Estimates, from a fitted model

compound | ML-estimated band gap [eV]
B₀.₈₅Y₀.₁₅FeO₃ | 2.39
Te₀.₇₅Se₀.₂₅ | 0.66
SrEr₂CoO₅ | 2.43
GeS0.2Se0.8 | 1.25
BaLu₂CCl₄ | 1.85
SmNaTe₂ (Fm3̄m) | 2.03
Si₀.₇C₀.₃ | 1.34
Sr2DyAlS5 | 3.38
K0.62Na0.38Ag2PS4 | 2.90
BeTe₀.₉Se₀.₁ | 2.80
BiS0.98Te0.02Br | 1.86
Ga₀.₃₈Al₀.₆₂N | 4.79
K₀.₃Tl₂.₇VS₄ (I4̄3m) | 1.71
BaCu4S2.7Se0.3 | 1.49
Ge₂Bi₂S₂Se₃ | 0.80
Sr₃As₂O₈ | 5.33
Li₂O₆S₂Se | 4.78
Ti₀.₁W₀.₉S₂ | 1.72
NaInP0.6As1.4Se6 | 1.89
FeSe₀.₀₅S₀.₉₅ | 0.77
Nd₄InSbSe₉ | 1.48
Tl₂Ag₂SnS₄ | 1.89
KI3 | 1.71
LiCa(BS₂)₃ | 3.34
Mn₀.₂₅Pb₀.₇₅Se₂ | 0.75
Li₃NbTe₂.₇₇Se₁.₂₃ | 1.78
Li₀.₉₇Ag₀.₀₃F | 8.48
Li0.7Ag0.3FeS2 | 0.89
Na0.22K0.78Ag2PS4 | 2.91
Cd₀.₉₉Ni₀.₀₁S | 2.47
CsPt₀.₁₄Ge₀.₈₆Br₃ | 2.03
SbCo₀.₃Ru₀.₇O₃ | 1.01